Crystal, Symmetry, Case, Method, Remark, Result
silver tin selenide (AgSn3Se4), Pm-3m, "Sn vacancy hopping, ion charge: 2, path: the easiest", ML-HSE06 on a learned potential's paths, -, diffusion barrier 0.88 eV
strontium platinum oxide (Sr4PtO6), R-3c, -, ML-r2SCAN meta-GGA, -, me* 3.6 m_e
"a-Ag–Sb–Se (84 at.% Ag, 7 at.% Sb and 9 at.% Se)", -, -, ML-r2SCAN+rVV10, a learned potential made the glass, Young modulus 50.5 GPa
a-ZrO2 covered by FeY, -, -, ML-r2SCAN meta-GGA, a learned potential made the glass; this method failed a lab check, EWF 3.54 eV